ML estimates for materials that may not exist

With ML-DFT (r2SCAN), we obtain for the (101) surface of BeGa2S4 in I-42d an ionization energy of 6.54 eV.
Calculations on the (11-20) face of CdAlSeTe in R3m, no. 160 with ML-RPBE yield an adsorption energy of H by RPBE of 0.31 eV.
Calculations on Ce2H4Te in R-3m, no. 166 with ML-DFT (r2SCAN) yield a hole mass of 8.4 m_e.
Calculations on the (11-23) face of GdAl3Ge3 in R-3, no. 148 with ML-DFT (r2SCAN) yield a work function of 4.05 eV.